Formula  Space group  System  Functional  Upper cut-off frequency enclosing 50% of the integrated spectral thermal conductivity κ(ω) [cm-1]
Mg2CrV3O11  P-1, #2  calculated at 300 K  ML-r²SCAN+U  69